- copper disulfide/silicon(111) Schottky contact: ML-r2SCAN with HSE06 band edges (remark: this method failed a lab check) Schottky barrier to the conduction band 0.32 eV
- ZrNi₃/silicon(111) Schottky contact: ML-r2SCAN with HSE06 band edges (remark: this method failed a lab check) Schottky barrier to the conduction band 0.45 eV
- TiNi₂Ga/silicon(100) Schottky contact, with N segregation: ML-r2SCAN with HSE06 band edges (remark: this method failed a lab check) Schottky barrier to the conduction band 0.40 eV
- Pt₃Pb/AlGaAs₂(001) Schottky contact: ML-r2SCAN with HSE06 band edges (remark: this method failed a lab check) Schottky barrier to the conduction band 0.97 eV
- Pt3Ga on CdZnTe2(110): ML-r2SCAN with HSE06 band edges (remark: this method failed a lab check) Schottky barrier to the conduction band 0.67 eV
- TiSb2 on GaN(0001): ML-r2SCAN with HSE06 band edges (remark: this method failed a lab check) Schottky barrier to the conduction band 0.46 eV
- Zr₂Rh/germanium(111) Schottky contact: ML-r2SCAN with HSE06 band edges (remark: this method failed a lab check) Schottky barrier to the conduction band 0.46 eV
- dihafnium silicide/gallium phosphide (100) Schottky contact: ML-r2SCAN with HSE06 band edges (remark: this method failed a lab check) Schottky barrier to the conduction band 1.02 eV